Estimated by a model fitted to DFT

Within ML-estimated HSE06, Hf_int^+1 in SiC (4H) is found to have a rate-limiting migration barrier of 2.12 eV.